Machine-learning estimates, not calculations

Calculations on BaMg2As2 (0001) (P-3m1) on a BaTiO3 (210) (P4mm) substrate with ML-r2SCAN+rVV10 yield a work of separation of 1.32 J/m^2.